Rough figures, taken from calculations and perturbed at random.

For the pairing energy (positive if bound) for neutral defects for substitutional Li on the Be site complexed with an O vacancy defect (Li_Be–Vac_O) in wurtzite BeO, the approximate hybrid DFT (HSE06) value is about 4.20 eV.
The short answer is that the approximate hybrid DFT (HSE06) pairing energy (positive if bound) for neutral defects for substitutional B on the Ga site complexed with substitutional Mg on the Ga site (B_Ga–Mg_Ga) in ZB GaAs is about 0.63 eV.
If approximate hybrid DFT (HSE06) is used for Sc on Ga's site next to interstitial Li in wurtzite GaN (P63mc), the resulting pairing energy (positive if bound) for neutral defects is 0.03 eV.
The pairing energy (positive if bound) for neutral defects for substitutional S on the P site complexed with a Ga vacancy defect (S_P–Vac_Ga) in zinc blende GaP (remark: v_Ga can rearrange into a lower defect), according to approximate hybrid DFT (HSE06), is 2.71 eV.
For Be on In's site next to Mg on In's site in zinc-blende InP (F-43m), we find the approximate hybrid DFT (HSE06) pairing energy (positive if bound) for neutral defects to be 0.14 eV.
The approximate hybrid DFT (HSE06) pairing energy (positive if bound) for neutral defects for substitutional Ga on the Ge site complexed with H at an interstitial site (Ga_Ge–Hᵢ) in rutile GeO₂ is about 3.8 eV.
If approximate hybrid DFT (HSE06) is used for substitutional C on the N site complexed with substitutional Ge on the Al site (C_N–Ge_Al) in wurtzite AlN (No. 186), the resulting pairing energy (positive if bound) for neutral defects is 5.5 eV.
